A fitted model's guesses (not calculations)

ML-r²SCAN and r²SCAN+rVV10 gives orthorhombic BrCl₇F₄₀ (#40) a static k value of 4.56.

ML-r²SCAN and r²SCAN+rVV10 gives rhombohedral PbK₄Cl₆ (#167) a static k value of 7.2.

ML-DFT (r2SCAN) gives Ga5Au2H9 (I4/mcm) a static k value of 30.0.

ML-PBE0 gives rhombohedral AuAlB₂O₆ (#148) a static k value of 8.9.

ML-r²SCAN and r²SCAN+rVV10 predicts that rhombohedral VAg₃SeTe₃ (#160) has a static k value of 8.3.

ML-DFT (r2SCAN) predicts that orthorhombic lanthanum indium oxide (#62) has a static k value of 24.2.

ML-hybrid DFT (HSE06) gives YNb3O6 (P63/m) a static k value of 12.6.

ML-DFT (r2SCAN) gives orthorhombic lithium chlorate (#58) a static k value of 6.24.

ML-r²SCANh predicts that triclinic In₁₈CdP₁₈S (#1) has a static k value of 11.8.

ML-hybrid DFT (HSE06) gives C4H10N8O6 (P-1) a static k value of 4.78.

ML-r²SCAN+U and HSE06 gives triclinic SrZnFeP₂O₈ (#2) a static k value of 9.4.

ML-r²SCAN+U and HSE06 gives triclinic C₁₄H₂₆MnO₂₀S₂ (#2) a static k value of 4.94.

ML-DFT (r2SCAN) gives tetragonal Hg₂Rb₁₇Cl₂O₆F₇ (#139) a static k value of 9.6.

ML-r²SCAN+U and HSE06 gives Ag2Cr3H2F6 (P21/c) a static k value of 7.4.

ML-r²SCAN+U and HSE06 predicts that triclinic Fe₇O₂F₁₄ (#2) has a static k value of 8.8.

ML-r²SCANh gives orthorhombic CaBaO₂ (#62) a static k value of 17.5.